Estimates from a network trained on simulations for known or invented materials (not simulated directly)

TlMn<sub>2</sub>NpCl<sub>8</sub> [P2/m] by ML-HSE06 -> estimated VBM–CBM gap 3.31 eV
a-B<sub>0.231</sub>C<sub>0.769</sub>:H (22 at.% H, mass density 2.495 g cm⁻³) by ML-r2SCAN+rVV10 (remark: a learned potential made the glass) -> elastic modulus 372 GPa
V<sub>2</sub>Mo<sub>4</sub>O<sub>17</sub> [P-1] by ML-r²SCAN -> estimated VBM–CBM gap 1.74 eV
a-LuGeO<sub>x</sub> (Lu:Ge = 61:39) by ML-r2SCAN+rVV10 (remark: a learned potential made the glass) -> dens. 7.44 g/cc
NiIr<sub>9</sub>O<sub>15</sub> [P-1], (010) surface plane by an ML model of the study of adsorption in HSE06 (starting from r2SCAN+rVV10's structures) -> HSE06-calculated oxygen adsorption energy ΔE_O 1.40 eV
Ca<sub>3</sub>MoO<sub>5</sub> [P2<sub>1</sub>/c] by ML-HSE06+D3 -> estimated VBM–CBM gap 1.56 eV
Ba2Ti3O8 [Cmmm], (130) surface by ML-r²SCAN -> E<sub>surf</sub> 0.81 J/m²
amorphous Si49Ti25Zr26 oxide by ML-r2SCAN+rVV10 (remark: a learned potential made the glass) -> elastic modulus 82 GPa
amorphous La47Hf22Zr22Al9 oxynitride with 16% N by ML-r2SCAN+rVV10 (remark: a learned potential made the glass) -> dens. 6.55 g/cc
crystalline IrRu/HfO<sub>2</sub> by ML-r²SCAN (remark: a learned potential made the glass) -> unrelaxed W<sub>ad</sub> 1.53 J/m²
amorphous silicon yttrium boron oxide (Y/(Si+Y+B) = 0.13, B/(Si+Y+B) = 0.11) by ML-r2SCAN with HSE06's shift (remark: a learned potential made the glass; this method failed a lab check) -> estimated optical band gap (Tauc) 6.80 eV
monolayer GeS on an Os (0001) electrode by ML-r2SCAN+rVV10 with HSE06 band edges (remark: this method failed a lab check) -> Schottky barrier Φ<sub>n</sub> 0.92 eV